Rough figures, taken from calculations and perturbed at random.

For the barrier height for electrons going from the first layer to the second layer for the AlSb/AlGaSb (18.75% Al) heterojunction, pseudomorphic on InP₀.₆₈₇₅Sb₀.₃₁₂₅(001), the approximate HSE06 with spin–orbit coupling value is -0.26 eV.
Using approximate HSE06 with spin–orbit coupling, we find that the barrier height for electrons going from the first layer to the second layer for the InAlSb (18.75% In)/GaSb heterojunction, pseudomorphic on GaSb(001) is -0.24 eV.
For the GaAsP (68.75% P)/AlGaP (37.5% Al) heterojunction, pseudomorphic on GaP(110), we find the approximate HSE06 with spin–orbit coupling barrier height for electrons going from the first layer to the second layer to be -0.2 eV.
System: Si0.125Ge0.875/Si on Si(001); functional: approximate HSE06 with spin–orbit coupling; barrier height for electrons going from the first layer to the second layer: -0.44 eV.
In the case of the AlGaAs (93.75% Al)/AlAsP (12.5% P) heterojunction, pseudomorphic on GaAs(001), the barrier height for electrons going from the first layer to the second layer from approximate HSE06 with spin–orbit coupling is -0.3 eV.
As for In0.4375Al0.0625Ga0.5As/InP on InP(001), the barrier height for electrons going from the first layer to the second layer with approximate HSE06 with spin–orbit coupling comes out at 0.1 eV.
The barrier height for electrons going from the first layer to the second layer obtained with approximate HSE06 with spin–orbit coupling for Hg0.1875Zn0.375Mg0.4375Se/Hg0.6875Cd0.3125S on InP(001) is about -1.26 eV.
Using approximate HSE06 with spin–orbit coupling, we find that the barrier height for electrons going from the first layer to the second layer for In0.0625Al0.9375As0.375P0.625/In0.375Ga0.625P on GaAs(001) is 0.2 eV.
[approximate HSE06 with spin–orbit coupling] The barrier height for electrons going from the first layer to the second layer for In0.25Al0.75As0.375P0.625/GaAs on GaAs(001) is -0.15 eV.
Checked the approximate HSE06 with spin–orbit coupling barrier height for electrons going from the first layer to the second layer for the AlAs/InAlP (56.25% In) heterojunction, pseudomorphic on GaAs(001) and got about -0.27 eV.
Approximate HSE06 with spin–orbit coupling barrier height for electrons going from the first layer to the second layer for the GaAs/AlGaAs (87.5% Al) heterojunction, pseudomorphic on GaAs(110): 0.20 eV.
With approximate HSE06 with spin–orbit coupling, the barrier height for electrons going from the first layer to the second layer for In0.1875Al0.8125P/AlAs0.75P0.25 on GaAs(001) is 0.1 eV.
The barrier height for electrons going from the first layer to the second layer obtained with approximate HSE06 with spin–orbit coupling for the Si/SiGe (62.5% Ge) heterojunction, pseudomorphic on Si(001) is about 0.19 eV.
Going by approximate HSE06 with spin–orbit coupling, the barrier height for electrons going from the first layer to the second layer for the InAsP (50% P)/AlGaSb (6.25% Al) heterojunction, pseudomorphic on Al₀.₀₆₂₅Ga₀.₉₃₇₅Sb(001) should be about 0.7 eV.
